| compound | functional | remark | ΔVth [V] |
|---|---|---|---|
| amorphous SiO₂/HfO₂ gate stack with 50% Ta–50% Zr oxide dipole layer | ML-r²SCAN | a learned potential made the glass; this method failed a lab check; the HfO2 is largely crystalline | -0.115 |
| amorphous SiO₂/HfO₂ gate stack with 75% Zr–25% Th oxide dipole layer | ML-r²SCAN | a learned potential made the glass; this method failed a lab check; the HfO2 is largely crystalline | -0.177 |
| amorphous SiO₂/HfO₂ gate stack with 50% Sc–50% Mo oxide dipole layer | ML-r²SCAN | a learned potential made the glass; this method failed a lab check; the HfO2 is largely crystalline | -0.165 |
| amorphous SiO₂/HfO₂ gate stack with 75% Ga–25% Sc oxide dipole layer | ML-r²SCAN | a learned potential made the glass; this method failed a lab check; the HfO2 is largely crystalline | 0.048 |
| amorphous SiO₂/HfO₂ stack with an oxide layer whose cations are 50% palladium and 50% tungsten at a combined areal density of 3.6×10¹⁴ cm⁻² | ML-r²SCAN | a learned potential made the glass; this method failed a lab check; the HfO2 is largely crystalline | -0.482 |
| amorphous SiO₂/HfO₂ gate stack with 50% Po–50% Nd oxide dipole layer | ML-r²SCAN | a learned potential made the glass; this method failed a lab check; the HfO2 is largely crystalline | -0.779 |
| amorphous SiO2/HfO2 with an oxide layer of 75% Ge and 25% B | ML-r²SCAN | a learned potential made the glass; this method failed a lab check; the HfO2 is largely crystalline | -0.106 |
| amorphous SiO₂/HfO₂ gate stack with 75% Ba–25% Ge oxide dipole layer | ML-r²SCAN | a learned potential made the glass; this method failed a lab check; the HfO2 is largely crystalline | -1.127 |
| amorphous SiO₂/HfO₂ gate stack with 75% Nb–25% Ac oxide dipole layer | ML-r²SCAN | a learned potential made the glass; this method failed a lab check; the HfO2 is largely crystalline | -0.288 |
| amorphous SiO₂/HfO₂ gate stack with 75% W–25% Sc oxide dipole layer | ML-r²SCAN | a learned potential made the glass; this method failed a lab check; the HfO2 is largely crystalline | -0.156 |
| amorphous SiO₂/HfO₂ gate stack with 50% Ta–50% Pm oxide dipole layer | ML-r²SCAN | a learned potential made the glass; this method failed a lab check; the HfO2 is largely crystalline | -0.280 |
| amorphous SiO₂/HfO₂ gate stack with 75% Pb–25% Th oxide dipole layer | ML-r²SCAN | a learned potential made the glass; this method failed a lab check; the HfO2 is largely crystalline | -0.741 |
| amorphous SiO₂/HfO₂ stack with an oxide layer whose cations are 50% beryllium and 50% tungsten at a combined areal density of 3.6×10¹⁴ cm⁻² | ML-r²SCAN | a learned potential made the glass; this method failed a lab check; the HfO2 is largely crystalline | 0.010 |
| amorphous SiO₂/HfO₂ gate stack with 75% P–25% Po oxide dipole layer | ML-r²SCAN | a learned potential made the glass; this method failed a lab check; the HfO2 is largely crystalline | -1.000 |
| amorphous SiO₂/HfO₂ gate stack with 75% Al–25% Mo oxide dipole layer | ML-r²SCAN | a learned potential made the glass; this method failed a lab check; the HfO2 is largely crystalline | 0.130 |
| amorphous SiO2/HfO2 with an oxide layer of 75% Yb and 25% Mo | ML-r²SCAN | a learned potential made the glass; this method failed a lab check; the HfO2 is largely crystalline | -0.145 |
| amorphous SiO2/HfO2 with an oxide layer of 75% Sr and 25% Dy | ML-r²SCAN | a learned potential made the glass; this method failed a lab check; the HfO2 is largely crystalline | -1.004 |
| amorphous SiO₂/HfO₂ gate stack with 75% Ag–25% Sc oxide dipole layer | ML-r²SCAN | a learned potential made the glass; this method failed a lab check; the HfO2 is largely crystalline | -0.853 |
| amorphous SiO₂/HfO₂ gate stack with 75% Ge–25% Eu oxide dipole layer | ML-r²SCAN | a learned potential made the glass; this method failed a lab check; the HfO2 is largely crystalline | -0.176 |
| amorphous SiO₂/HfO₂ gate stack with 75% Rb–25% In oxide dipole layer | ML-r²SCAN | a learned potential made the glass; this method failed a lab check; the HfO2 is largely crystalline | -1.706 |
| amorphous SiO2/HfO2 with an oxide layer of 50% Sm and 50% Sr | ML-r²SCAN | a learned potential made the glass; this method failed a lab check; the HfO2 is largely crystalline | -0.892 |
| amorphous SiO₂/HfO₂ gate stack with 75% Pm–25% Gd oxide dipole layer | ML-r²SCAN | a learned potential made the glass; this method failed a lab check; the HfO2 is largely crystalline | -0.532 |
| a-SiO₂/a-HfO₂ interface with TiO_x interlayer (Ti dose 10.9×10¹⁴ cm⁻²) | ML-r²SCAN | a learned potential made the glass; this method failed a lab check; the HfO2 is largely crystalline | -0.090 |
| amorphous SiO₂/HfO₂ gate stack with 75% Cs–25% W oxide dipole layer | ML-r²SCAN | a learned potential made the glass; this method failed a lab check; the HfO2 is largely crystalline | -1.724 |
| stack with U oxide between amorphous SiO₂ and amorphous HfO₂ | ML-r²SCAN | a learned potential made the glass; this method failed a lab check; the HfO2 is largely crystalline | -0.257 |
| amorphous SiO₂/HfO₂ gate stack with 75% Mo–25% Zr oxide dipole layer | ML-r²SCAN | a learned potential made the glass; this method failed a lab check; the HfO2 is largely crystalline | -0.212 |
| amorphous SiO₂/HfO₂ gate stack with 75% Ti–25% Zr oxide dipole layer | ML-r²SCAN | a learned potential made the glass; this method failed a lab check; the HfO2 is largely crystalline | -0.066 |
| amorphous SiO₂/HfO₂ gate stack with 75% Ac–25% Sr oxide dipole layer | ML-r²SCAN | a learned potential made the glass; this method failed a lab check; the HfO2 is largely crystalline | -0.756 |
| amorphous SiO₂/HfO₂ gate stack with 75% Bi–25% Sn oxide dipole layer | ML-r²SCAN | a learned potential made the glass; this method failed a lab check; the HfO2 is largely crystalline | -0.538 |
| amorphous SiO2/HfO2 with an oxide layer of 75% Sr and 25% Yb | ML-r²SCAN | a learned potential made the glass; this method failed a lab check; the HfO2 is largely crystalline | -0.976 |
| amorphous SiO2/HfO2 with an oxide layer of 50% Po and 50% Hg | ML-r²SCAN | a learned potential made the glass; this method failed a lab check; the HfO2 is largely crystalline | -0.808 |
| amorphous SiO₂/HfO₂ gate stack with 75% Al–25% C oxide dipole layer | ML-r²SCAN | a learned potential made the glass; this method failed a lab check; the HfO2 is largely crystalline | 0.085 |